# Properties predicted by machine learning

ML-hybrid DFT (HSE06) run on rhombohedral EuBaPBr (#160) finished: predicted VBM–CBM gap = 1.05 eV
ML-hybrid DFT (HSE06) run on triclinic CdHgNa₂F₈ (#2) finished: predicted VBM–CBM gap = 1.31 eV
ML-HSE06+D3 run on N2Te2SCl (Pbca) finished: predicted VBM–CBM gap = 1.39 eV
ML-hybrid DFT (HSE06) run on orthorhombic GaAg₃Rb₂Te₄ (#72) finished: predicted VBM–CBM gap = 1.51 eV